Machine-learning estimates, not calculations

[ML-HSE06] monoclinic hafnium dioxide in P21/c, no. 14, Nb atom occupying a Hf lattice site adjacent to a P atom occupying an O lattice site (remark: shallow levels aren't counted): (+2/0) transition level above the valence band = 2.16 eV
[estimated HSE06] zincblende SiGe, As atom occupying a Si lattice site adjacent to the Fe interstitial, compositionally ordered alloy (remark: shallow levels aren't counted): (+2/+1) double donor level above the valence band = 0.14 eV
[ML-predicted HSE06] monoclinic zirconium oxide, N atom occupying an O lattice site adjacent to a W atom occupying a Zr lattice site (remark: shallow levels aren't counted): (-1/-2) double acceptor level above the valence band = 5.07 eV
[ML-predicted HSE06] beta-gallia in C2/m, no. 12, Be interstitial adjacent to the H interstitial (remark: shallow levels aren't counted): (+3/+1) transition level above the valence band = 3.56 eV
[surrogate HSE06] α-quartz GeO2 in P3121, Y on Ge's site next to interstitial Ni (remark: shallow levels aren't counted): (0/-1) acceptor level above the valence band = 3.72 eV
[surrogate HSE06] zinc-blende GaAs in F-43m, Mg on Ga's site next to interstitial N (remark: shallow levels aren't counted): (-1/-2) double acceptor level above the valence band = 1.13 eV
[estimated HSE06] HfZrO4 in Pc, La on Zr's site next to interstitial Zr, an ordered alloy (remark: shallow levels aren't counted): (0/-1) acceptor level above the valence band = 4.56 eV
[ML-estimated HSE06] beta-trisilicon tetranitride, Hf atom occupying a Si lattice site adjacent to the vanadium interstitial (remark: shallow levels aren't counted): (+2/+1) double donor level above the valence band = 2.09 eV
[surrogate HSE06] 3C-carborundum in F-43m, no. 216, antisite C on the Si sublattice adjacent to a F atom occupying a C lattice site (remark: shallow levels aren't counted): (+2/+1) double donor level above the valence band = 1.36 eV
[surrogate HSE06] h-BN in P63/mmc, C on B's site next to Sb on B's site (remark: shallow levels aren't counted): (+3/+2) triple donor level above the valence band = 1.16 eV
[estimated HSE06] α-Al2O3 in R-3c, O on Al's site next to interstitial O (remark: shallow levels aren't counted): (0/-1) acceptor level above the valence band = 3.04 eV
[ML-predicted HSE06] indium gallium zinc oxide (InGaZnO4) in P2/m, no. 10, Fe atom occupying a Ga lattice site adjacent to a K atom occupying a Ga lattice site, compositionally ordered alloy (remark: shallow levels aren't counted): (+2/+1) double donor level above the valence band = 0.12 eV
[ML-estimated HSE06] elemental silicon (Si), substitutional Se impurity adjacent to the Cu interstitial (remark: shallow levels aren't counted): (+2/+1) double donor level above the valence band = 0.11 eV
[estimated HSE06] α-quartz SiO2 in P3221, Ag on Si's site next to Ge on Si's site (remark: shallow levels aren't counted): (-2/-3) triple acceptor level above the valence band = 4.31 eV
[surrogate HSE06] alpha-stannous oxide, Ag atom occupying a Sn lattice site adjacent to a Si atom occupying a Sn lattice site (remark: shallow levels aren't counted): (0/-1) acceptor level above the valence band = 0.3 eV
[estimated HSE06] gallium(III) nitride (GaN), C atom occupying a Ga lattice site adjacent to the Li interstitial (remark: shallow levels aren't counted): (+2/+1) double donor level above the valence band = 2.86 eV
[surrogate HSE06] aluminium nitride (AlN), As atom occupying an Al lattice site adjacent to the Be interstitial (remark: shallow levels aren't counted): (+2/0) transition level above the valence band = 3.38 eV
[ML-predicted HSE06] zinc(II) oxide (ZnO), C atom occupying an O lattice site adjacent to a Cl atom occupying an O lattice site (remark: shallow levels aren't counted): (+1/0) donor level above the valence band = 1.62 eV
[ML-HSE06] rhombohedral lanthanum aluminum oxide, Nb atom occupying a La lattice site adjacent to interstitial Al (remark: shallow levels aren't counted): (0/-1) acceptor level above the valence band = 5.09 eV
[ML-estimated HSE06] cubic calcium difluoride, Sc atom occupying a Ca lattice site adjacent to interstitial Ca (remark: shallow levels aren't counted): (+1/0) donor level above the valence band = 8.95 eV
[ML-HSE06] hexagonal lanthanum(III) oxide, Cl atom occupying an O lattice site adjacent to the Li interstitial (remark: shallow levels aren't counted): (-1/-2) double acceptor level above the valence band = 5.22 eV
[surrogate HSE06] C in Fd-3m, F on C's site next to interstitial Li (remark: shallow levels aren't counted): (0/-1) acceptor level above the valence band = 3.26 eV
[ML-predicted HSE06] 2H-WSe2 in P63/mmc, Br on Se's site next to interstitial Cu (remark: shallow levels aren't counted): (+1/0) donor level above the valence band = 1.28 eV